Machine-learning estimates for real and hypothetical materials (not calculations).

| compound | space group | method | cohesive energy [eV/atom] |
|---|---|---|---|
| RbSr2CuSe6 | Pnma | ML-r2SCAN+rVV10 | 3.69 |
| Ti2TcAl | Pmma | ML-r2SCAN meta-GGA | 5.30 |
| sodium titanium phosphate (NaTi2(PO4)3) | P21/c | ML-r2SCAN+rVV10 | 5.91 |
| Ir2ZnAl2 | P-3m1 | ML-r2SCAN meta-GGA | 5.19 |
| Cd2AuO3 | C2/c | ML-r2SCAN meta-GGA | 3.17 |
| Au5Ge4 | R-3m | ML-r2SCAN meta-GGA | 3.50 |
| CsAg3Br4 | C2/m | ML-r2SCAN+rVV10 | 2.82 |
| ZrZn4Si3 | P4/mmm | ML-r2SCAN meta-GGA | 3.26 |
| Sr6PN2F3 | C2/m | ML-r2SCAN meta-GGA | 4.31 |
| Y4MgAsTe2 | P2/m | ML-r2SCAN+rVV10 | 4.69 |
| CdAg2WS4 | P1 | ML-r2SCAN meta-GGA | 3.79 |
| Ba2ScO3Br | P4/nmm | ML-r2SCAN meta-GGA | 5.78 |